To the reader: each result here is what a machine-learned model estimates the named functional would give, not a calculation or measurement. Some random noise has been added.

The ML-r2SCAN functional places the best-site segregation energy (interface minus semiconductor interior) for Zn occupying one Ge site sitting between the YGa film and the Ge(001) surface (remark: an idealized interface) at -1.7 eV.
With the ML-r2SCAN functional, the best-site segregation energy (interface minus semiconductor interior) for interstitial Co at the boundary between Ge(001) and a film of amorphous SiO2 (remark: an idealized interface; a learned potential made the glass) works out to -0.5 eV.
Question: For an interface between HfRh and Ge(001) containing a single Si atom replacing Ge (remark: an idealized interface), what is the segregation energy (dopant energy at the best interface site minus that inside the semiconductor) in ML-r2SCAN? Answer: about 0.10 eV.
Entry for the CoSi/Ge(001) interface with an interstitial Ta atom (remark: an idealized interface): ML-r2SCAN segregation energy (minimum dopant energy over interface sites minus its energy within the semiconductor) = about -3.74 eV.
The ML-r2SCAN segregation energy (dopant energy at the best interface site minus that inside the semiconductor) for an interstitial Ni atom at the interface of amorphous Al0.6Nd0.4O1.5 on Si(001) (remark: an idealized interface; a learned potential made the glass) is about 0.23 eV.
Checked the ML-r2SCAN best-site segregation energy for an interstitial W atom at the interface between IrGe and Si(111) (remark: an idealized interface) and got -2.5 eV.
When a substitutional Sb atom where W (bcc) meets Si(001) (remark: an idealized interface) is treated with ML-r2SCAN, the dopant segregation energy (best interface site relative to the semiconductor interior, negative if the interface is preferred) is -1.21 eV.
For reference, the ML-r2SCAN dopant segregation energy for an interface between HfNi2Si2 (relaxed from COD 1539240) and Si(001) containing Zn occupying one Si site (remark: an idealized interface) is -1.35 eV.
The ML-r2SCAN bulk-to-interface segregation energy for Au at an interstitial site at the junction of NiAl and Si(110) (remark: an idealized interface) is -2.2 eV.
Note on substitutional N on the Si site placed at the amorphous Sc2O3-on-Si3Ge(001) interface (remark: an idealized interface; a learned potential made the glass): segregation energy (dopant energy at the best interface site minus that inside the semiconductor) with ML-r2SCAN is about -2.12 eV.
Q: What is the ML-r2SCAN interfacial segregation energy (energy at the preferred interface site, taking the semiconductor interior as zero) for C at a site normally held by Si at an interface site in the Ti/SiGe(001) stack (remark: an idealized interface)? A: -1.17 eV.
The ML-r2SCAN data give the best-site segregation energy (interface minus semiconductor interior) for substitutional S at the boundary between Ge(111) and a film of CuSe2 (relaxed from COD 4105298) (remark: an idealized interface) as about -1.44 eV.
According to ML-r2SCAN, the interfacial dopant segregation energy for Zn occupying one Si site at the boundary between SiGe(110) and a film of Ba (remark: an idealized interface) equals -1.2 eV.
Modelling interstitial B sitting between the Sn film and the Si(110) surface (remark: an idealized interface) with ML-r2SCAN, one finds that the dopant segregation energy (positive if the dopant prefers the semiconductor interior to every interface site) is -2.3 eV.
This section concerns a single Au interstitial at the interface of Ge(001) with an overlayer of NiSi2 (remark: an idealized interface), whose energy of segregation (dopant at the optimal interface site minus dopant in the semiconductor) in ML-r2SCAN is -2.22 eV.
Using ML-r2SCAN, we find that the segregation energy (best interface site versus semiconductor bulk, negative values favour pile-up) for amorphous Al2O3 on Si3Ge(001) with an extra vanadium atom between lattice sites at the interface (remark: an idealized interface; a learned potential made the glass) is about -1.31 eV.
As for one Se atom in place of a host Ge atom located at the Ge(110)/Mo3Si boundary (remark: an idealized interface), the best-site segregation energy (interface minus semiconductor interior) with ML-r2SCAN comes out at -2.60 eV.
The ML-r2SCAN functional places the dopant segregation energy (best interface site relative to the semiconductor interior, negative if the interface is preferred) for Ru at an interstitial site at the buried interface of Eu (bcc)-covered Si(001) (remark: an idealized interface) at -5.4 eV.
